Estimates, from a fitted model

# ML-estimated band gap energy [eV]
neodymium scandium indium oxide NdSc₀.₉₉In₀.₀₁O₃ | 5.60
calcium gadolinium manganese oxide CaGd₂MnO₆ | 2.34
F4̄3m CdS₀.₂Te₀.₈ | 1.48
Ge₀.₅Sn₀.₅Se | 0.95
cesium scandium selenide CsScSe₂ | 2.38
indium aluminum phosphide In₀.₂Al₀.₈P (F4̄3m) | 2.42
RbYCdSe3 | 2.53
C2/c Li₃BP₂S₈ | 3.26
Cs2Ce2SeS3 | 2.47
R-3m MnBi2Te3.25Se0.75 | 0.17
P2₁/c Cu₂SbH₁₂Hf₄Cl₅ | 1.95
Cs₀.₉₈Rb₀.₀₂Ag₂TeS₆ | 2.07
barium cadmium beryllium sulfide BaCd₁.₉₂Be₀.₀₈S₃ (Cmcm) | 2.77
Zn0.3Mg0.7In2O4 | 3.57
tungsten osmium molybdenum fluoride W₀.₉₈Os₀.₀₂MoF₆ (R3̄) | 2.91
Al₀.₀₁₄In₀.₀₂Ga₀.₀₀₆Sn₀.₉₉Te | 0.28
La₂O₂.₉₉Al₀.₀₁ | 5.53
Ca₁₀Ge₁₄.₄Co₁.₆B₆O₅₁ | 4.19
Bi₀.₁₂Sb₁.₈₈S₃ | 1.56
mercury cadmium selenide Hg₀.₈₅Cd₀.₁₅Se | 0.55
Bi₂SO₆ | 3.32
CsLi2Br3 | 6.98
InN₀.₇P₀.₃ | 0.66
thallium sodium indium telluride Tl₀.₄Na₀.₆InTe₂ | 1.18
ruthenium arsenide RuAs₄ | 0.31
Li2Te0.25S0.75 | 3.64
ZnSc2O4 | 5.06
Ag2S0.96Se0.04 | 1.08
Y3Fe2Al3O12 | 2.71
La0.84Bi1.16S3 | 1.06
vanadium lanthanum aluminum oxide V₁.₉La₀.₁AlO₂ | 0.53
Ga0.3In1.7Se3 | 1.92